Estimated by a model fitted to DFT

Compound & Space group & Case & Method & Remark & Result \\
\hline
wurtzite GaN & P63mc & Cd on Ga's site next to Te on N's site & ML-estimated HSE06 & - & binding energy of the 0 complex 0.66 eV \\
monoclinic ZrO2 & P21/c & interstitial Mn and Zn on the Zr sublattice on neighbouring sites & ML-estimated HSE06 & - & association energy for Zn_Zr(-1) + Mn_i(+4) → Zn_Zr–Mn_i(+3) 2.08 eV \\
zinc-blende CdTe & - & complex of an As_Te substitution and lithium on the cadmium site & ML-predicted HSE06 & - & charge-conserving binding energy for As_Te(0) + Li_Cd(-1) → As_Te–Li_Cd(-1) 0.15 eV \\
Hf0.5Zr0.5O2 in hafnia's polar orthorhombic form, with Hf and Zr in alternate (001) planes & - & substitutional La on the Zr site next to Si occupying one Zr site & estimated HSE06 & - & reaction energy gain for La_Zr(-1) + Si_Zr(0) → La_Zr–Si_Zr(-1) 0.58 eV \\
ZrSiO4 & - & Ga interstitial in the +3 charge state, zircon-type & surrogate r2SCAN & - & energy barrier for diffusion (excluding formation) 0.36 eV \\
romarchite (SnO) & - & single Zr atom replacing Sn and F substituting for O on neighbouring sites & surrogate HSE06 & - & complex binding energy for total charge +1 0.01 eV \\
HfSiO4 & I41/amd & Zr substituting for Hf immediately neighbouring Ge on the Hf sublattice & estimated HSE06 & - & binding energy of the neutral pair -0.02 eV \\
hexagonal La2O3 & - & Li on La's site next to Y on La's site & surrogate HSE06 & - & binding energy, neutral complex from neutral partners 0.36 eV \\
α-quartz SiO2 & P3221 & P_O-V_O complex & ML-predicted HSE06 & shallow levels aren't counted & transition level above valence band (+2/+1) 1.32 eV \\
Si3N4 & P63/m & Nb migration by the interstitial mechanism, β-phase, charge 0 & ML-predicted r2SCAN & - & migration energy 0.58 eV \\
zinc-blende GaP & - & Sn_i in the +1 charge state & ML-estimated r2SCAN & - & migration barrier 1.11 eV \\
bulk hexagonal BN & - & missing N atom beside substitutional Nb on the B sublattice & estimated HSE06 & - & binding energy (positive if they attract) (Nb_B(+1) + v_N(+1) → Nb_B–v_N(+2)) 1.92 eV \\
rock-salt MgO & - & Li on Mg's site next to interstitial Fe & ML-predicted HSE06 & shallow levels aren't counted & transition level above valence band (+2/+1) 1.92 eV \\
cubic In2O3 & - & Mn on In's site next to Na on In's site & ML-HSE06 & shallow levels aren't counted & E(0/-1) − E_VBM 1.3 eV \\
SiC & - & Sr_Si with a neighbouring V_Si in the +2 charge state, 3C & estimated r2SCAN & - & long-range migration barrier 5.5 eV \\
wurtzite ZnO & - & N on O's site next to interstitial Cl & ML-HSE06 & - & neutral complex dissociation energy 2.27 eV \\
sapphire (Al2O3) & - & Cl_i defect and Li at an interstitial site on neighbouring sites & ML-estimated HSE06 & shallow levels aren't counted & ε(+3/+2) referenced to the valence band edge 0.08 eV \\
Cu2O & - & As on interstitial sites in the +1 charge state, cuprite & ML-r2SCAN & - & migration enthalpy 0.71 eV \\
rhombohedral LaAlO3 & - & P-on-La substitution with Na at an interstitial site as its nearest neighbour & estimated HSE06 & shallow levels aren't counted & +1/-1 level below the conduction band minimum 1.42 eV \\
HfO2 & Pca21 & complex of a single Ta atom replacing Hf and the Cr_i defect at nearest-neighbour separation & ML-estimated HSE06 & - & binding energy (attraction positive) for Ta_Hf(-3) + Cr_i(-2) → Ta_Hf–Cr_i(-5) 0.58 eV \\
zinc-blende ZnS & - & Cu interstitial neighboring the vanadium interstitial & ML-estimated HSE06 & shallow levels aren't counted & (2+/+) CTL above the VBM 2.26 eV \\
Y3Al5O12 & Ia-3d & migration of interstitial C, garnet, charge 0 & ML-predicted r2SCAN & - & migration barrier 1.36 eV \\
rutile GeO2 & - & Na on Ge's site next to W on Ge's site & estimated HSE06 & - & neutral-state association energy 5.94 eV \\
wurtzite AlN & P63mc & extra, interstitial chromium atom next to an extra, interstitial nitrogen atom & surrogate HSE06 & - & defect-pair binding energy for Cr_i(-1) + N_i(-1) → Cr_i–N_i(-2) 2.08 eV \\